# Approximate values from a learned model for known or invented materials (not first-principles results)

ML-r²SCAN gives Pd2YGa (P4/mmm, tetragonal) an imaginary part of the dielectric constant due to interband transitions at 0.5 eV of 46.
ML-r²SCAN predicts that In3Zn13ZrMg2 (C2/m, monoclinic) has an imaginary part of the dielectric constant due to interband transitions at 0.5 eV of 122.
ML-r²SCAN predicts that Ir4La2SiP3 (P-4m2, tetragonal) has an imaginary part of the dielectric constant due to interband transitions at 0.5 eV of 36.3.
ML-r²SCAN gives Co8NbHf3 (P-4m2, tetragonal) an imaginary part of the dielectric constant due to interband transitions at 0.5 eV of 82.
ML-r²SCAN predicts that CaAu4Sb2 (P42/mnm) has an imaginary part of the dielectric constant due to interband transitions at 0.5 eV of 37.2.
ML-r²SCAN predicts that ZrNbAlC (P-6m2) has an imaginary part of the dielectric constant due to interband transitions at 0.5 eV of 39.5.
ML-r²SCAN gives PdRh3La2Ge4 (P-4m2, tetragonal) an imaginary part of the dielectric constant due to interband transitions at 0.5 eV of 77.
ML-r²SCAN gives InMn6Fe (P4/mmm, tetragonal) an imaginary part of the dielectric constant due to interband transitions at 0.5 eV of 51.
ML-r²SCAN predicts that YSn (Pnma) has an imaginary part of the dielectric constant due to interband transitions at 0.5 eV of 22.3.
ML-r²SCAN gives Sn4ZnY (R-3c, rhombohedral) an imaginary part of the dielectric constant due to interband transitions at 0.5 eV of 120.
ML-r²SCAN predicts that Zr2WIn (P4/mmm) has an imaginary part of the dielectric constant due to interband transitions at 0.5 eV of 28.4.
ML-r²SCAN predicts that V4S (R-3m, rhombohedral) has an imaginary part of the dielectric constant due to interband transitions at 0.5 eV of 82.
ML-r²SCAN gives AgTi3N (Cmcm, orthorhombic) an imaginary part of the dielectric constant due to interband transitions at 0.5 eV of 51.
ML-r²SCAN predicts that AlCrNi2 (P-1, triclinic) has an imaginary part of the dielectric constant due to interband transitions at 0.5 eV of 61.
ML-r²SCAN gives AlAu2Ir2NiZr3 (Amm2, orthorhombic) an imaginary part of the dielectric constant due to interband transitions at 0.5 eV of 63.
ML-r²SCAN gives Co3GaAl2Hf2Te (P-62m, hexagonal) an imaginary part of the dielectric constant due to interband transitions at 0.5 eV of 24.6.